compound; space group; method; predicted bandgap [eV]
Bi6O12Os; C222; ML-r2SCAN; 0.18